Properties predicted by machine learning for materials that may not exist.

With ML-r²SCAN shifted to the HSE06 gap, we obtain for HNaSO4 (P3m1) a predicted absorption onset energy minus bandgap of 1.265 eV.
With ML-r²SCAN+U, we obtain for TiV6Sn3Se2O23 (P-1) (at 300 K) a median relaxation time of heat-carrying phonons of 6.2 ps.
With ML-r²SCAN, we obtain for La2Pd3Sn (R-3m) an imaginary dielectric function ε_2 (interband only) at 1.5 eV of 23.7.
With ML-r²SCAN + spin-orbit coupling, we obtain for Rb4ZnGe2O7 (P-1) an E_g (r2SCAN+SOC) of 3.54 eV.